Output of a DFT surrogate for real and hypothetical materials:

formula; symmetry; theory; spin polarisation of current [%]
BiCr₄O₈; I4/m, No. 87; ML-r²SCAN+U; 100
BaGdB₃C₃F; Cmce, No. 64; ML-r2SCAN; 5
GeVS₂; P4̄m2, No. 115; ML-r²SCAN+rVV10; -16
MnPt₂Ga₂; Pmmn, No. 59; ML-r2SCAN; 32
Mn₅NiCo₄; P4/mmm, No. 123; ML-r2SCAN; 80
K₃PaNp₂Se₆; C2/m, No. 12; ML-r²SCAN+rVV10; 100
Mg₂Cr₉Co₄N₃; P4/mmm, No. 123; ML-r2SCAN; 13
Fe₃Ag₃Pd₂; Immm, No. 71; ML-r2SCAN; 58